A fitted model's guesses for materials that may not exist (not first-principles results)

Task: estimate the ML-r²SCAN+rVV10 result for Ba2CoCuSb4 (space group Cmmm).
Answer: minimum unscreened plasma frequency 1.05 eV

Task: estimate the ML-DFT (r2SCAN) result for LaIr3P2 (space group C2/m).
Answer: minimum unscreened plasma frequency 1.29 eV